- Ni₂MnGa (No. 139): ML-r2SCAN meta-GGA intraband plasma frequency 6.50 eV
- Mn₂Ga₄CuTcO₁₂ (No. 14): ML-r2SCAN+U (remark: without LO-TO splitting) maximum zone-center phonon frequency (no LO-TO splitting) 756 cm^-1
- KGa₃ (112) (I4̄m2) grown on Gd₂O₃ (110) (Ia3̄): ML-r2SCAN+rVV10 with HSE06 band edges (remark: 4f levels left out) hole barrier from KGa₃ into Gd₂O₃ 3.56 eV
- Be₄CaO₅ (No. 87), (110) face: an ML model of the study of adsorption in HSE06 (starting from r2SCAN's structures) F adsorption energy (HSE06) 1.08 eV
- LaGaTiO₅ (No. 15), (100) face, from the bulk band edges: ML-HSE06 hybrid DFT ionisation energy 7.22 eV
- amorphous Si₃₄.₉Mg₁.₅O₄₈.₄N₁₅.₃: ML-HSE06 hybrid DFT (remark: a learned potential made the glass) estimated E_gap (incl. tail states) 4.80 eV
- YTh₂In (No. 63), neutral Th vacancy, Th-rich limit: ML-r2SCAN meta-GGA E_f 1.80 eV
- KYbS₂ (No. 194), at T = 300 K: ML-r2SCAN+rVV10 isotopically pure lattice thermal conductivity 5.8 W m-1 K-1
- Si (100) (Fd3̄m) covered by Xe (110) (Fm3̄m), lattice match 2: ML-r2SCAN+rVV10 (remark: this method failed a lab check) interface separation energy 0.17 J/m2
- HfPt₃N₄ (No. 166): ML-DFT (PBEsol) resistivity ρ at 300 K 22.1 μΩ-cm
- Ra₂Zr₇O₁₆ (No. 221), (Ra_Zr + Zr_Ra) defect complex, charge: 0: ML-r2SCAN meta-GGA swap energy ΔE_swap for two nearby atoms 4.39 eV
- amorphous P38Ga8Se34S20: ML-r2SCAN+rVV10 (remark: a learned potential made the glass) energy of formation from the elements -0.15 eV per atom
- amorphous Lu₄₇O₁₈N₃₅: ML-r2SCAN with HSE06's shift (remark: a learned potential made the glass; this method failed a lab check) estimated Tauc gap 2.83 eV
- NiS2O7 (P1): ML-r2SCAN meta-GGA compression modulus 44.3 GPa
- CaₓPb₁₋ₓHfO₃ (x = 0.5)–CaZrO₃ heterointerface grown on GdScO₃(001): an ML model of a dielectric-dependent hybrid + spin-orbit coupling (remark: this method failed a lab check) hole barrier from Ca₀.₅Pb₀.₅HfO₃ into CaZrO₃ 1.52 eV
- Sr₃BN₃ (No. 123): ML-DD-RSH-CAM estimated Eg 1.84 eV
- Ca3Mg6IrPd2 (Cmmm): ML-r2SCAN meta-GGA estimated Eg 0.00 eV
- amorphous tantalum niobium gallium scandium oxide (Ta₀.₆₉Nb₀.₁₉Ga₀.₀₆Sc₀.₀₆O₂.₃₈): ML-r2SCAN meta-GGA (remark: a learned potential made the glass) dielectric constant κ (static) 18.7
- Mn₃CoIn₄ (No. 123), (104) face: ML-r2SCAN meta-GGA work function φ 4.30 eV
- Na11Ca2V3Si4Te18 (Cm): ML-HSE06 hybrid DFT estimated Eg 1.53 eV
- Mg6ZrNbPt8 (P-4m2): ML-r2SCAN meta-GGA intraband plasma frequency 4.41 eV
- Cs₂Sn₃Bi₂Se₁₀ (No. 14): ML-r2SCAN+rVV10 estimated Eg 1.49 eV
- amorphous Zr0.7Zn0.3O1.24N0.31 on GaN: ML-r2SCAN with hybrid band edges (remark: a learned potential made the glass; this method failed a lab check) conduction-band offset ΔEc (Zr₀.₇Zn₀.₃O₁.₂₄N₀.₃₁ minus GaN) 0.91 eV
- CaH₂ (001) (Pnma) covered by MgBr₂ (0001) (P3̄m1): ML-r2SCAN+rVV10 (remark: this method failed a lab check) interface separation energy 0.20 J/m2
- CaZn₂P₂ (101̄1) (P3̄m1) grown on ZnTe (110) (F4̄3m): ML-r2SCAN+rVV10 with HSE06 band edges hole barrier from CaZn₂P₂ into ZnTe 0.59 eV
- Ag₂HgGeTe₂Se₂ (No. 5), Sr at the Ag position: an ML model of the study of a defect (r2SCAN+rVV10, against HSE06's band edges) (remark: further charges may be stable) formation energy of the defect with the Fermi level at mid-gap, under growth conditions that favour it 1.28 eV
- MgF₂ (100) (P4₂/mnm) grown on CdTe (110) (F4̄3m): ML-r2SCAN+rVV10 with HSE06 band edges hole barrier from MgF₂ into CdTe -5.74 eV
- Mn₄GaFeCo₄ (No. 227): ML-r2SCAN meta-GGA ΔEf -0.14 eV per atom
- Ag₂F (101̄0) (P3̄m1) on Ag₃PS₄ (010) (Pmn2₁): ML-r2SCAN+rVV10 with HSE06 band edges (remark: this method failed a lab check) electron injection barrier 1.28 eV
- AgP3O8 (C2/c), (100) surface, from the bulk band edges: ML-HSE06 hybrid DFT ionisation energy 7.61 eV
- BN (0001) (P6₃/mmc) covered by NdMg₂ (100) (Fd3̄m): ML-r2SCAN+rVV10 (remark: this method failed a lab check) interface separation energy 0.33 J/m2
- CoAsP (No. 31): ML-HSE06 hybrid DFT estimated Eg 0.00 eV